Neural-network predictions for known or invented materials (not first-principles results)

Calculations on Li4GeO (C2/c) with ML-r2SCAN yield an imaginary part of the dielectric function at 633 nm of 6.7.

Calculations on orthorhombic Ta$_{5}$Sb (Cmmm) with ML-r2SCAN yield an imaginary part of the dielectric function at 633 nm of 24.5.

With ML-r2SCAN, we obtain for orthorhombic HfBa$_{8}$Ag$_{4}$ (Pmm2) an imaginary part of the dielectric function at 633 nm of 8.9.

With ML-r2SCAN, we obtain for hexagonal La$_{5}$Ge$_{3}$As (P6$_{3}$/mcm) an imaginary part of the dielectric function at 633 nm of 15.5.

Calculations on orthorhombic Ga$_{3}$NiBa (Cmmm) with ML-r2SCAN yield an imaginary part of the dielectric function at 633 nm of 16.4.

With ML-r2SCAN, we obtain for Y3Rh4Sn4 (Immm) an imaginary part of the dielectric function at 633 nm of 15.3.

Calculations on LaIr2Al5 (Immm) with ML-r2SCAN yield an imaginary part of the dielectric function at 633 nm of 16.1.

Calculations on monoclinic Ni$_{4}$Sm$_{3}$Ge$_{2}$ (C2/m) with ML-r2SCAN yield an imaginary part of the dielectric function at 633 nm of 17.0.

Calculations on Ta3Nb2Sn3 (P63/mcm) with ML-r2SCAN yield an imaginary part of the dielectric function at 633 nm of 24.0.

Calculations on rhombohedral Sc$_{2}$B$_{9}$Mo$_{10}$ (R3c) with ML-r2SCAN yield an imaginary part of the dielectric function at 633 nm of 27.0.

Calculations on orthorhombic Sn$_{5}$Zn$_{3}$Pt$_{2}$ (Ibam) with ML-r2SCAN yield an imaginary part of the dielectric function at 633 nm of 27.7.

Calculations on Ti5Sn3Ga (P63/mcm) with ML-r2SCAN yield an imaginary part of the dielectric function at 633 nm of 18.9.

Calculations on monoclinic RhLaN$_{2}$ (Cc) with ML-r2SCAN yield an imaginary part of the dielectric function at 633 nm of 12.2.

Calculations on VCoAl2 (P4/mmm) with ML-r2SCAN yield an imaginary part of the dielectric function at 633 nm of 21.1.

With ML-r2SCAN, we obtain for tetragonal MgLa$_{3}$ (P4/mmm) an imaginary part of the dielectric function at 633 nm of 20.8.

With ML-r2SCAN+U, we obtain for orthorhombic U$_{4}$LaBa$_{2}$O$_{13}$ (Cmc2$_{1}$) an imaginary part of the dielectric function at 633 nm of 0.5.